Estimated by a model fitted to DFT

Sr(001) on MoB(110) (α-MoB structure) by ML-estimated r2SCAN+rVV10 (remark: this method has passed no lab check, and failed one on pairs that react) => interfacial work of separation 1.94 J m⁻²
Pm-3m TbZn(100) on P-31m Ta2N(11-2-1) by ML-estimated r2SCAN+rVV10 => interfacial work of separation 3.34 J m⁻²
I4/mmm ZrAl3(101) on P4/mbm Nb3B2(100) by ML-estimated r2SCAN+rVV10 => interfacial work of separation 4.1 J m⁻²
P63/mmc V2AlC (0001)/R-3 SbI3 (0001) stack by ML-estimated r2SCAN+rVV10 (remark: this method failed a lab check: work of separation) => interfacial work of separation 1.79 J m⁻²
Fm-3m Rh (111)/Pnma IrGe (001) stack by ML-estimated r2SCAN+rVV10 => interfacial work of separation 3.65 J m⁻²
Immm Ti3B4 (001)/P4/mbm Nb3B2 (110) stack by ML-estimated r2SCAN+rVV10 => interfacial work of separation 4.23 J m⁻²
P63/mcm Y5Ge3(10-10) on P4/nmm PbBrF(001) by ML-estimated r2SCAN+rVV10 (remark: this method failed a lab check: work of separation) => interfacial work of separation 1.46 J m⁻²
P63/mmc Ti2AlC (0001)/Fd-3m LuRh2 (100) stack by ML-estimated r2SCAN+rVV10 => interfacial work of separation 4.34 J m⁻²
Fd-3m LaNi2 (111)/Fm-3m Na2S (111) stack by ML-estimated r2SCAN+rVV10 (remark: this method failed a lab check: work of separation) => interfacial work of separation 0.47 J m⁻²
YTaO4 (010)/Zr (0001) interface by ML-estimated r2SCAN+rVV10 (remark: this method failed a lab check: a work of adhesion's change between two substrates) => interfacial work of separation 1.7 J m⁻²
Cmmm BiTi8O7 (010)/I41md TaAs (001) stack by ML-estimated r2SCAN+rVV10 => interfacial work of separation 2.88 J m⁻²
R-3m PtTe (0001)/P-3m1 MgBr2 (0001) stack by ML-estimated r2SCAN+rVV10 (remark: this method failed a lab check: work of separation) => interfacial work of separation 0.25 J m⁻²